Machine-learning estimates, not calculations

- Pnma TiB(101) on Fm-3m Au(100): ML-estimated r2SCAN+rVV10 work of separation W$_{sep}$ 4.1 J/m2
- P-62m Pt2Ge(10-10) on Pnma TiSi(210): ML-estimated r2SCAN+rVV10 work of separation W$_{sep}$ 3.3 J/m2
- tetragonal NbIr (100)/cubic NbIr$_{3}$ (110) junction: ML-estimated r2SCAN+rVV10 work of separation W$_{sep}$ 7.2 J/m2
- I4/mmm In(110) on R-3c NdAlO3(01-12): ML-estimated r2SCAN+rVV10 (remark: this method failed a lab check: work of separation) work of separation W$_{sep}$ 0.9 J/m2